{"compound": "O8PbTi3", "space_group": "Immm, orthorhombic", "system": "Pb/Ti site exchange, charge: 0", "method": "ML-r2SCAN", "formation energy of a close antisite pair [eV]": 0.4}
{"compound": "F-terminated diamond (111) covered by ScNiSi", "method": "ML-r²SCAN with HSE06 band edges", "remark": "this method failed a lab check", "electron Schottky barrier [eV]": 0.8}
{"compound": "Ce3In5PdY3", "space_group": "R-3m, rhombohedral", "method": "ML-r2SCAN", "formation energy [eV atom⁻¹]": -0.6}
{"compound": "CoHo4S12Sc3", "space_group": "P-1, triclinic", "method": "ML-r²SCAN+U and HSE06", "static relative permittivity": 21}
{"compound": "SiGe (78.125% Ge)/SiGe (56.25% Ge) heterojunction on Si0.25Ge0.75(001)", "method": "ML-HSE06 with spin–orbit coupling", "remark": "this method failed a lab check", "ΔEv (first layer relative to the second layer) [eV]": 0.2}
{"compound": "caesium dihydrogen arsenate (CsH2AsO4)", "space_group": "P21, monoclinic", "method": "ML-r2SCAN", "high-frequency dielectric constant": 2.4}
{"compound": "MgCuAl4", "space_group": "P4/mmm", "system": "(115) surface", "method": "ML-r2SCAN", "electron work function [eV]": 4.1}
{"compound": "amorphous Te22Si19S32Se27", "method": "ML-r²SCAN+rVV10", "remark": "a learned potential made the glass", "density ρ [g/cc]": 3.5}